Ti2GaSe [No. 194] / ML-DFT (r2SCAN) / mean linear thermal expansion at 300 K 11.0 ppm/K
La2SnO2Te3 [R-3] / ML-DFT (r2SCAN) / mean linear thermal expansion at 300 K 14.5 ppm/K
C17H26N2O9 [No. 1] / ML-r2SCAN, quasi-harmonic to first order / mean linear thermal expansion at 300 K by r2SCAN 22.6 10⁻⁶/K
Mg3CdO4 [No. 8] / ML-DFT (r2SCAN) / mean linear thermal expansion at 300 K 4.5 ppm/K
V2Ca [Pnma] / ML-DFT (r2SCAN) / mean linear thermal expansion at 300 K 13.6 ppm/K
La3Co18Sn3Rh2 [No. 12] / ML-r2SCAN, quasi-harmonic to first order / mean linear thermal expansion at 300 K by r2SCAN 12.3 10⁻⁶/K
RbLuF4 [Pnma] / ML-r2SCAN, quasi-harmonic to first order / mean linear thermal expansion at 300 K by r2SCAN 20.0 10⁻⁶/K
Li2Al2NiSe4S2 [No. 12] / ML-DFT (r2SCAN) / mean linear thermal expansion at 300 K 16.7 ppm/K